europium/Ga₂AsP(001); ML-r2SCAN; interface energy: -2.79 J/m²
europium/β-Ga₂O₃(100); ML-r2SCAN; interface energy: -5.22 J/m²